Properties predicted by machine learning for known or invented materials (not calculations).

Q: What does ML-r²SCAN give for BaVZnSe4 (I41/amd)?
A: The shear modulus is 13.7 GPa.